Output of a DFT surrogate for real and hypothetical materials (not first-principles results).

GeMnF<sub>6</sub> (space group No. 139) was studied in ML-r2SCAN+rVV10, where its ΔH<sub>f</sub> equals -2.75 eV atom⁻¹.
The (111) surface of CaSb4Mg9 (space group P2/c) was studied in an ML model of the study of adsorption in HSE06+D4 (starting from r2SCAN's structures), where its adsorption energy of hydrogen from HSE06 with the D4 dispersion correction equals -0.61 eV.